Estimated by a model fitted to DFT

According to ML-estimated r2SCAN+rVV10, cubic HfC(100) grown on rhombohedral Ga2O3(01-12) (remark: this method failed a lab check: work of separation) has a separation work of 1.37 J m-2. According to ML-estimated r2SCAN+rVV10, monoclinic Ni3Sn4(100) grown on orthorhombic Ir2Si(100) has a separation work of 3.87 J m-2. According to ML-estimated r2SCAN+rVV10, rhombohedral RbLuS2(0001) grown on hexagonal MoTe2(0001) has a separation work of 0.22 J m-2. According to ML-estimated r2SCAN+rVV10, a film of Pt3Sn(111) on molybdenum disilicide-structured MoSi2(101) (remark: this method has passed no lab check, and failed one on pairs that react) has an ideal work of separation (W_sep) of 3.34 J m-2. At the ML-estimated r2SCAN+rVV10 level, fcc Pd(100) grown on monoclinic Gd3BiO3(100) (remark: this method failed a lab check: work of separation) shows a separation work of 2.78 J m-2. According to ML-estimated r2SCAN+rVV10, tetragonal Ta4N5(001) grown on cubic HfRu(100) has a separation work of 4.08 J m-2. At the ML-estimated r2SCAN+rVV10 level, Pm-3m TiIr3(111) on P63/mmc Ti(10-11) shows a separation work of 5.53 J m-2. According to ML-estimated r2SCAN+rVV10, tetragonal Na2HgO2(001) grown on monoclinic HfO2(10-1) has a separation work of 1.02 J m-2. At the ML-estimated r2SCAN+rVV10 level, orthorhombic LaRh(001) grown on bcc Nb(110) shows a separation work of 2.92 J m-2. At the ML-estimated r2SCAN+rVV10 level, tetragonal MoO2(001) grown on B2 TiTc(100) shows a separation work of 3.44 J m-2. According to ML-estimated r2SCAN+rVV10, cubic ZrRh3(100) grown on MoSi2-type TaNi2(112) has a separation work of 5.13 J m-2. According to ML-estimated r2SCAN+rVV10, Pm-3m BaMoO3(100) on P4/nmm AgLaOS(001) (remark: this method failed a lab check: work of separation) has a separation work of 1.31 J m-2.